README: all listed values are machine-learned estimates of what the stated method would give and should not be cited as calculations or measurements. Some random noise has been added.

In the case of the Al (111)/Zr-terminated ZrB$_2$ (0001) (aluminium diboride type) boundary decorated with C at a coverage of 0.11 ML (remark: not checked against measurements), the relaxed work of separation (cost per unit area of detaching the film, with the impurity on the more favourable face) from estimated DFT-r2SCAN is 3.4 J/m^2.
Question: For an interface between Lu (hcp) and Si (110) containing an extra Cl atom between lattice sites (remark: an idealized interface), what is the segregation energy (minimum dopant energy over interface sites minus its energy within the semiconductor) in estimated DFT-r2SCAN? Answer: about -4.3 eV.
Applied to In occupying one Si site at the buried interface of Nb$_3$Rh-covered Si (100) (remark: an idealized interface), estimated DFT-r2SCAN gives the segregation energy (energy change on moving the dopant from inside the semiconductor to its most stable interface site) as -1.3 eV.
We consider the sodium-scandium pair (Na_Ga–Sc_i) in zinc-blende GaSb, for which the estimated DFT-HSE06 E_b for neutral pair from neutral constituents (> 0 is attractive) is 1.90 eV.
With the estimated DFT-HSE06 functional, the neutral-pair binding energy (positive when the pair is more stable than its separate neutral parts) for the 1NN complex of an adsorbed Nb atom with a single C adatom in single-layer MoTe$_2$ works out to 1.2 eV.
According to estimated DFT-r2SCAN, the interfacial dopant segregation energy for O at an interstitial site at the plane of contact between NbH$_2$ (relaxed from COD 9009022) and Si (110) (remark: an idealized interface) equals -0.16 eV.
In the case of a Pd–Cl defect pair (Pd_Ge–Cl_i) in germanium (Ge), the binding energy (isolated defects minus complex) for neutral pair from neutral constituents from estimated DFT-HSE06 is about 0.8 eV.
